Estimates for ideal, clean interfaces

Crystal  Method  Remark  Work of separation W_sep [J/m^2]
Fm-3m VN(100) on Fm-3m RbBr(100)  surrogate r2SCAN+rVV10  this method failed a lab check: work of separation  0.4
tetragonal MgF2 (100)/rhombohedral TlBiTe2 (0001)  surrogate r2SCAN+rVV10  -  0.2
hexagonal Nb3S4 (11-20)/orthorhombic InGaN2 (010) [wurtzite (10-10)]  surrogate r2SCAN+rVV10  this method failed a lab check: work of separation  1.4
Pmmn Cu3Al(021) on P4/mbm Hf3Ge2(111)  surrogate r2SCAN+rVV10  -  3
monoclinic HfTe3 (001)/orthorhombic OsP2 (101)  surrogate r2SCAN+rVV10  this method failed a lab check: work of separation  1
rhombohedral Sb2TeSe2 (0001)/cubic YN (100)  surrogate r2SCAN+rVV10  -  0.5
CsCl-type NdZn (111)/orthorhombic BeSiN2 (010)  surrogate r2SCAN+rVV10  this method failed a lab check: work of separation  2.1
hexagonal MnSb (10-10)/tetragonal NdOBr (001)  surrogate r2SCAN+rVV10  this method failed a lab check: work of separation  0.2
orthorhombic Nb2B3 (010)/orthorhombic ZnGeN2 (100)  surrogate r2SCAN+rVV10  this method failed a lab check: work of separation  3.1
cubic Li2Te (111)/orthorhombic PbBr2 (001)  surrogate r2SCAN+rVV10  -  0.4
Pmmn Cu3Sn(021) on Im-3m Fe(110)  surrogate r2SCAN+rVV10  -  3.1
Cr (110) on LaOCl (001) (matlockite type)  surrogate r2SCAN+rVV10  this method failed a lab check: a work of adhesion's change between two substrates  0.7
Pm-3m LaPb3(100) on P42/mnm SnO2(100)  surrogate r2SCAN+rVV10  this method failed a lab check: work of separation  1.9
bcc V (110)/tetragonal ZnF2 (110)  surrogate r2SCAN+rVV10  this method failed a lab check: work of separation  1.9
CrB-type TaB (010)/rock-salt KI (100)  surrogate r2SCAN+rVV10  this method failed a lab check: work of separation  0.5
cubic Mo3Ga (110)/NiAs-type RhTe (10-10)  surrogate r2SCAN+rVV10  -  3.1
fluorite CaF2 (110)/CaFe2O4-type SrIn2O4 (001)  surrogate r2SCAN+rVV10  -  1.1
antiperovskite Ti3InN (100)/cubic KTaO3 (110)  surrogate r2SCAN+rVV10  this method failed a lab check: work of separation  1.8
4H SiC (0001)A/hexagonal GaN (0001)B  surrogate r2SCAN+rVV10  -  6.5
P63/mmc WB2(10-12) on Fm-3m NbN(100)  surrogate r2SCAN+rVV10  -  3.2
cubic FeCo (110)/cubic Ca (111)  surrogate r2SCAN+rVV10  -  2.6
I4/mmm In(001) on Pm-3m NbO(110)  surrogate r2SCAN+rVV10  -  1.6
γ-AgI (100)/rock-salt LiF (100)  surrogate r2SCAN+rVV10  -  0.2
Fm-3m LiH(100) on P-3m1 MgBe2N2(10-11)  surrogate r2SCAN+rVV10  -  1.1
Pm-3m NdCd(100) on Pm-3m TbZn(100)  surrogate r2SCAN+rVV10  -  2.6
cubic VN (100)/half-Heusler NbFeSb (110)  surrogate r2SCAN+rVV10  this method failed a lab check: work of separation  2.1
tetragonal Sn (101)/monoclinic Al2O3 (100)  surrogate r2SCAN+rVV10  this method failed a lab check: work of separation  0.3
γ′-Cu3Al (100)/orthorhombic SiS2 (110)  surrogate r2SCAN+rVV10  this method failed a lab check: work of separation  0.3
Pm-3m CoGa(110) on C2/m CuAl(001)  surrogate r2SCAN+rVV10  -  2.8
P-3m1 Ta2C(0001) on Fm-3m TiN(100)  surrogate r2SCAN+rVV10  -  2.9
rhombohedral PdCoO2 (0001)/tetragonal CuAu (001)  surrogate r2SCAN+rVV10  -  4
I41/amd Sn(100) on Fm-3m NdS(100)  surrogate r2SCAN+rVV10  -  1.2